Task: estimate the ML-DFT (r2SCAN) result for the (110) surface of Fe2Ag (I4/mmm).
Answer: work function Φ 4.5 eV

Q: What does ML-r2SCAN+rVV10 give for H42C17S4N10 (Cm)?
A: The shear modulus is 6 GPa.

Task: estimate the ML-hybrid DFT (HSE06) result for Ca4(CN2)N2 (Pnma).
Answer: high-frequency dielectric constant 4.3

Task: estimate the ML-DFT (r2SCAN) result for Hf3Al4Cu3Ni3W2N11 (R-3m).
Answer: shear modulus 125 GPa

Q: What does ML-r2SCAN with hybrid band edges give for amorphous Al0.7Mg0.3O0.98N0.25 in contact with GaN (remark: a learned potential made the glass; this method failed a lab check)?
A: The electron tunneling barrier is 1.7 eV.

Task: estimate the ML-DFT (r2SCAN) result for ZnBe3Se4 (R32) (temperature: 300).
Answer: κL (avg., isotopically pure, 300 K, r2SCAN-BTE) 16 W/m-K

Q: What does ML-DFT (r2SCAN) give for scandium niobate (ScNbO4) (P21212) (remark: without LO-TO splitting)?
A: The highest Γ-point phonon frequency is 830 cm^-1.

Q: What does ML-hybrid DFT (HSE06) give for substitutional Sn on the Pb site in Pb3GeO5 (P21) (remark: further charges may be stable)?
A: The (+/0) charge transition level above the VBM is 1.2 eV.

Task: estimate the ML-r2SCAN, without spin-orbit coupling, over all directions result for La2CdO4 (Pnma).
Answer: average electron effective mass 0.6 m₀

Task: estimate the ML-r2SCAN+rVV10 with HSE06 band edges result for substitutional Si on the Ga site in Al6Ga6B3Sb11P4 (P-1) (remark: further charges may be stable).
Answer: (+/0) charge transition level above the VBM 1.1 eV

Task: estimate the ML-r2SCAN+rVV10 with HSE06 band edges result for C2/m Ga2O3(100) on R-3c Ga2O3(0001).
Answer: ΔEv (film relative to the substrate) -0.5 eV

Q: What does ML-DD-r2SCANH with spin-orbit coupling give for ZnCoFeO4 (Imma)?
A: The estimated band gap is 2.9 eV.

Q: What does ML-r2SCAN with HSE06's shift give for a-Si0.75W0.25O0.79N0.97 (remark: a learned potential made the glass; this method failed a lab check)?
A: The estimated optical band gap (Tauc) is 3.5 eV.

Task: estimate the ML-HSE06+SOC result for the InAlAs (In fraction 0.5625)/ZnCdSe (Zn fraction 0.1875) heterojunction (substrate: InP(001)) (remark: this method failed a lab check).
Answer: ΔEv (In0.5625Al0.4375As relative to Zn0.1875Cd0.8125Se) 0.6 eV

Task: estimate the ML-DFT (r2SCAN) result for Y3PtAg2 (Cmmm).
Answer: shear modulus 30 GPa

Task: estimate the ML-DFT (r2SCAN) result for the Ta3Sn/ZnTe(001) contact.
Answer: interface energy 1.0 J/m^2